Surrogate-model predictions

[ML-predicted r2SCAN+rVV10] P6/mmm AlB2(0001) on Pmc21 ScAlN2(100) [wurtzite (11-20)] (remark: this method failed a lab check: work of separation): ideal work of separation = 2 J/m2